F-terminated diamond(111)–ScPt interface; ML-DFT-r2SCAN; γ_int: -4.9 J m⁻²
F6MnZn [P-31c, no. 163]; ML-r2SCAN+U and HSE06; static dielectric constant ε_0: 6.5
junction between AlP1−xSbx (x = 0.375) and InxGa1−xP (x = 0.3125) (substrate: GaAs(001)); ML-HSE06 + spin-orbit coupling (remark: this method failed a lab check); conduction-band edge of the second layer above that of the first layer: 0.3 eV
Si-Ti-O glass (cation ratio Si:Ti = 89:11); ML-DFT-HSE06 (remark: a learned potential made the glass); predicted electronic band gap taking tail states into account: 5.4 eV